Estimates for ideal, clean interfaces

{"compound": "tetragonal Sr₂Nb₅O₉(001) grown on hexagonal Zr(0001)", "method": "ML-r2SCAN+rVV10", "work of separation [J m⁻²]": 2.47}
{"compound": "cubic NdTe(100) grown on rhombohedral Ba₃Nb₂O₈(01-12)", "method": "ML-r2SCAN+rVV10", "remark": "this method failed a lab check: work of separation", "work of separation [J m⁻²]": 0.77}
{"compound": "cubic AuZn(100) grown on HfO₂(001) [Pbca]", "method": "ML-r2SCAN+rVV10", "remark": "this method failed a lab check: work of separation", "work of separation [J m⁻²]": 1.31}
{"compound": "hexagonal Sm(0001) grown on rhombohedral InSe(0001)", "method": "ML-r2SCAN+rVV10", "remark": "this method failed a lab check: work of separation", "work of separation [J m⁻²]": 1.98}